These calculated values have been blurred a little, so none is exact

formula, space group, system, method, remark, result
4H-SiC, P6₃mc, P_C–As_Si, approximate HSE, As_Si–P_C(+2) can rearrange into a lower defect, E_b (positive means attraction) for As_Si¹⁺ + P_C¹⁺ → (As_Si–P_C)²⁺ -0.27 eV
zinc-blende CdTe, F-43m, As on Te's site next to In on Cd's site, approximate HSE, -, E_b (positive means attraction) for neutral defects 1.8 eV